Surrogate-model predictions

Ti₂GaC(0001) deposited on Zr₂Ni(101) / ML-estimated r2SCAN+rVV10 / work of separation 3.7 J/m²